Estimates for ideal, clean interfaces

ML-r2SCAN+rVV10 gives bcc Mo(110) on hexagonal LiO(11-20) (remark: this method failed a lab check: work of separation) a work of separation of 5.25 J/m2.
ML-r2SCAN+rVV10 predicts that I4/mcm Mo5Si3(100) on Fd-3m ScNi2(100) has a work of separation of 4.34 J/m2.
ML-r2SCAN+rVV10 gives orthorhombic SrRuO<sub>3</sub>(010) on cubic YZn(100) a work of separation of 5.39 J/m2.
ML-r2SCAN+rVV10 predicts that orthorhombic Bi<sub>2</sub>SiO<sub>5</sub>(100) on fluorite-type HgF<sub>2</sub>(100) has a work of separation of 2.21 J/m2.
ML-r2SCAN+rVV10 gives half-Heusler NdPdBi(100) on monoclinic HfO<sub>2</sub>(10-1) a work of separation of 1.25 J/m2.
ML-r2SCAN+rVV10 predicts that P63/mmc Tc(0001) on Fm-3m Rb2O(110) (remark: this method failed a lab check: work of separation) has a work of separation of 1.31 J/m2.
ML-r2SCAN+rVV10 gives cubic Fe(100) on tetragonal Ti<sub>4</sub>O<sub>5</sub>(001) a work of separation of 3.16 J/m2.
ML-r2SCAN+rVV10 gives cubic TiRu(110) on orthorhombic ThSe<sub>2</sub>(001) (remark: this method failed a lab check: work of separation) a work of separation of 2.17 J/m2.
ML-r2SCAN+rVV10 gives orthorhombic Ag<sub>3</sub>Sn(001) on trigonal Te(10-10) (remark: this method failed a lab check: work of separation) a work of separation of 0.55 J/m2.
ML-r2SCAN+rVV10 gives tetragonal NbPd<sub>3</sub>(112) on tetragonal CoSn<sub>2</sub>(100) a work of separation of 2.4 J/m2.
ML-r2SCAN+rVV10 gives orthorhombic Nb<sub>2</sub>C(100) on orthorhombic In<sub>4</sub>Se<sub>3</sub>(100) (remark: this method failed a lab check: work of separation) a work of separation of 2.53 J/m2.
ML-r2SCAN+rVV10 gives cubic CsBr(110) on cubic C(100) a work of separation of 0.62 J/m2.
ML-r2SCAN+rVV10 predicts that orthorhombic BaPbO<sub>3</sub>(100) on tetragonal ZnSnAs<sub>2</sub>(110) has a work of separation of 2.28 J/m2.
ML-r2SCAN+rVV10 predicts that L12 ScRh<sub>3</sub>(111) on hexagonal Pd<sub>2</sub>Si(11-21) has a work of separation of 3.97 J/m2.
ML-r2SCAN+rVV10 gives Fm-3m Rb2O(111) on Fm-3m K2Se(111) a work of separation of 0.27 J/m2.
ML-r2SCAN+rVV10 predicts that Fd-3m C(110) on P-3m1 CaMg2N2(0001) has a work of separation of 1.26 J/m2.